Q: What does ML-r2SCAN give for amorphous Hf27Te55Sn18 (remark: a learned potential made the glass)?
A: The DC dielectric constant is 26.1.

Q: What does ML-r2SCAN give for amorphous Sn$_{0.52}$Zn$_{0.4}$Ga$_{0.08}$O$_{1.56}$ (remark: a learned potential made the glass)?
A: The DC dielectric constant is 14.4.

Q: What does ML-r2SCAN give for amorphous In54Si26Sn20 oxide (remark: a learned potential made the glass)?
A: The DC dielectric constant is 12.3.

Q: What does ML-r2SCAN give for amorphous Sn$_{0.63}$Te$_{0.18}$P$_{0.11}$Ta$_{0.08}$O$_{2.095}$ (remark: a learned potential made the glass)?
A: The DC dielectric constant is 14.1.

Task: estimate the ML-r2SCAN result for amorphous Hf$_{0.55}$Si$_{0.4}$B$_{0.05}$O$_{1.975}$ (remark: a learned potential made the glass).
Answer: DC dielectric constant 10.3

Task: estimate the ML-r2SCAN result for amorphous Ta$_{0.79}$Zr$_{0.21}$O$_{2.395}$ (remark: a learned potential made the glass).
Answer: DC dielectric constant 19.8

Q: What does ML-r2SCAN give for amorphous Si$_{0.46}$Li$_{0.43}$Sn$_{0.11}$O$_{1.355}$ (remark: a learned potential made the glass)?
A: The DC dielectric constant is 6.99.

Q: What does ML-r2SCAN give for amorphous AlZrLaO$_{x}$N$_{y}$ (Al:Zr:La = 79:11:10, O:N = 77:23) (remark: a learned potential made the glass)?
A: The DC dielectric constant is 12.7.

Q: What does ML-r2SCAN give for amorphous Si63B30Mg7 oxide (remark: a learned potential made the glass)?
A: The DC dielectric constant is 4.00.

Task: estimate the ML-r2SCAN result for amorphous Hf$_{0.67}$Si$_{0.26}$Al$_{0.07}$O$_{1.965}$ (remark: a learned potential made the glass).
Answer: DC dielectric constant 13.1

Q: What does ML-r2SCAN give for amorphous Sb30As18Mg8Se44 (remark: a learned potential made the glass)?
A: The DC dielectric constant is 22.8.

Q: What does ML-r2SCAN give for amorphous Sn$_{0.85}$In$_{0.12}$Si$_{0.03}$O$_{1.94}$ (remark: a learned potential made the glass)?
A: The DC dielectric constant is 14.6.